Surrogate-model predictions

CdSiAs₂(110)/RbNdSe₂(101̄1) stack / ML-estimated r2SCAN+rVV10 / W_sep 0.3 J/m²
RbTmO₂(0001)/Th₃N₄(0001) stack / ML-estimated r2SCAN+rVV10 / W_sep 0.3 J/m²
P63/mmc Be(0001) on P21/m In6S7(001) / ML-estimated r2SCAN+rVV10 (remark: this method failed a lab check: work of separation) / W_sep 1.1 J/m²
ZrSi(111)/hexagonal GaN(101̄0) stack / ML-estimated r2SCAN+rVV10 (remark: this method failed a lab check: work of separation) / W_sep 2.1 J/m²
IrO₂(110)/MgRh₂O₄(100) stack / ML-estimated r2SCAN+rVV10 (remark: this method failed a lab check: work of separation) / W_sep 3.5 J/m²
Fm-3m Co(100) on P-43m Cu3VS4(100) / ML-estimated r2SCAN+rVV10 (remark: this method failed a lab check: work of separation) / W_sep 1.8 J/m²
Sc(0001) bonded to Sr-terminated orthorhombic perovskite-type SrSnO₃(010) / ML-estimated r2SCAN+rVV10 (remark: this method failed a lab check: a work of adhesion's change between two substrates) / W_sep 1.7 J/m²
C2/m Al2O3(100) on Amm2 KNbO3(100) / ML-estimated r2SCAN+rVV10 / W_sep 0.7 J/m²
Sc₅Si₃(0001)/MgPd(111) stack / ML-estimated r2SCAN+rVV10 / W_sep 3.6 J/m²
Pt(100)/Sc₃InN(111) stack / ML-estimated r2SCAN+rVV10 / W_sep 5.8 J/m²
Al(111)/TaS₂(0001) stack / ML-estimated r2SCAN+rVV10 / W_sep 1.1 J/m²
Al(111)/TaP(101) stack / ML-estimated r2SCAN+rVV10 / W_sep 2.6 J/m²
TiAl(101) bonded to V-terminated A15-type V₃Si(001) / ML-estimated r2SCAN+rVV10 (remark: this method has passed no lab check, and failed one on pairs that react) / W_sep 3.8 J/m²
LaGa₂(101̄1)/CuAl₂(110) stack / ML-estimated r2SCAN+rVV10 / W_sep 2 J/m²
Na(100)/Sr(101̄1) stack / ML-estimated r2SCAN+rVV10 / W_sep 0.6 J/m²
NdPO₄(010)/GaSe(0001) [P6₃/mmc] stack / ML-estimated r2SCAN+rVV10 / W_sep 0.2 J/m²
YGa₂(112̄0)/Mo₅Ge₃(100) stack / ML-estimated r2SCAN+rVV10 / W_sep 2.2 J/m²
TiSi(210)/Mo₂N(001) stack / ML-estimated r2SCAN+rVV10 / W_sep 3 J/m²
NiSi₂(110)/CuBr(110) stack / ML-estimated r2SCAN+rVV10 (remark: this method failed a lab check: work of separation) / W_sep 1.2 J/m²
MoC(101̄1)/CaUO₄(011̄2) stack / ML-estimated r2SCAN+rVV10 (remark: this method failed a lab check: work of separation) / W_sep 2.3 J/m²
FePt(001)/Ni₃Ge(111) stack / ML-estimated r2SCAN+rVV10 / W_sep 3.9 J/m²
I-4 Ni3P(100) on I4/mmm SrGa4(112) / ML-estimated r2SCAN+rVV10 / W_sep 2.4 J/m²
Ti₈Se₃(001)/FeCo(110) stack / ML-estimated r2SCAN+rVV10 / W_sep 3.7 J/m²
NbAu₂(101̄0)/BaSrTi₂O₆(100) [perovskite (110)] stack / ML-estimated r2SCAN+rVV10 (remark: this method failed a lab check: work of separation) / W_sep 2.2 J/m²
Ag(110)/Pr₂O₂S(0001) stack / ML-estimated r2SCAN+rVV10 (remark: this method failed a lab check: work of separation) / W_sep 0.8 J/m²
LaPb₃(100)/TaB₂(101̄2) stack / ML-estimated r2SCAN+rVV10 / W_sep 2.3 J/m²
NbP(001)/PtGe(101) stack / ML-estimated r2SCAN+rVV10 / W_sep 3.7 J/m²
YPd₃(100)/CuPN₂(101) stack / ML-estimated r2SCAN+rVV10 (remark: this method failed a lab check: work of separation) / W_sep 3.1 J/m²
Pd₂Si(0001)/VIr₃(111) stack / ML-estimated r2SCAN+rVV10 / W_sep 4 J/m²
Al(111)/Ti₃SiC₂(0001) stack / ML-estimated r2SCAN+rVV10 / W_sep 3.7 J/m²
Ti₂AlN(0001)/LaMg₂(111) stack / ML-estimated r2SCAN+rVV10 / W_sep 2.8 J/m²
ZrB₁₂(111)/Bi₂GeTe₄(0001) stack / ML-estimated r2SCAN+rVV10 (remark: this method failed a lab check: work of separation) / W_sep 1.1 J/m²